# A fitted model's guesses for known or invented materials (not first-principles results)

Crystal & Symmetry & System & Method & Remark & Result \\
\hline
ordered Cs$_{0.4}$Rb$_{0.6}$BaCaH$_3$S & Pc & rubidium-site vacancy (V$_{Rb}$), optimal growth conditions for forming the defect & ML-r2SCAN with HSE06 band edges & further charges may be stable & defect formation energy at mid-gap 0.98 eV \\
cubic F$_6$MnRb$_2$ & - & (1 1 1) surface plane, from the bulk band edges & ML-r2SCAN+U & - & ionisation energy 8.10 eV \\